Estimated by a model fitted to DFT

ML-predicted r2SCAN+rVV10 predicts that I-4 Ti3Ge(110) on Fm-3m Pb(100) has a work of separation of 1.78 J/m².
ML-predicted r2SCAN+rVV10 gives W(111) (Im-3m) with a Nb2GaC(0001) (P63/mmc) overlayer a work of separation of 4.97 J/m².